# ML estimates for possibly hypothetical materials

Ca2Mg3GaCu3Ni2 (Pmc21)
functional: ML-r2SCAN meta-GGA
bare plasma frequency ω_pl: 4.28 eV

Sn3PdAl3Ge2 (#189)
functional: ML-r2SCAN meta-GGA
bare plasma frequency ω_pl: 5.65 eV